Formula & Symmetry & Case & Theory & Remark & Result \\
\hline
ScGeO₂(BO₃) & Pnnm, #58 & (101) facet, from the bulk band edges & ML-HSE & - & ionization energy 8.5 eV \\
La₅₆Ru₂₁O₃(001) surface & P-1, #2 & - & ML-r²SCAN & - & work function 2.5 eV \\
PtNiGe & P4/nmm & - & ML-r²SCAN & - & shear modulus 54 GPa \\
β-TeO₃(01-12) deposited on tetragonal Sr₄As₂O(001) & - & - & ML-r²SCAN+rVV10 & this method failed a lab check & work of separation 2.8 J/m² \\